Estimated by a model fitted to DFT

| Crystal | Symmetry | System | Method | Remark | Result |
|---|---|---|---|---|---|
| monoclinic hafnium dioxide | P2₁/c, No. 14 | Nb_Hf-Ta_Hf pair | ML-HSE06 | shallow levels aren't counted | Ec − ε(-1/-2) 0.31 eV |
| 4H-carborundum | - | Si_C-V_Si pair | surrogate HSE06 | - | association energy for neutral defects (positive means attraction) 2.62 eV |